Surrogate-model predictions

estimated HSE gives the arsenic-carbon pair (As_Si–C_i) in low quartz (SiO2) a binding energy of the complex for neutral pair from neutral constituents (energy released on pairing) of 2.51 eV. ML-predicted HSE gives the silver-carbon pair (Ag_Si–C_i) in diamond cubic Si (#227) a binding energy of the complex for (Ag_Si-C_i)^+ from Ag_Si^0 + C_i^+ (energy released on pairing) of 1.38 eV. surrogate HSE predicts that the arsenic-carbon pair (As_N–C_N) in c-BN has a binding energy of the complex for neutral pair from neutral constituents (energy released on pairing) of 0.78 eV. estimated HSE predicts that the titanium-carbon pair (Ti_Ge–C_i) in alpha-quartz GeO2 (#152) has a binding energy of the complex for (Ti_Ge-C_i)^2+ from Ti_Ge^0 + C_i^2+ (energy released on pairing) of 0.48 eV.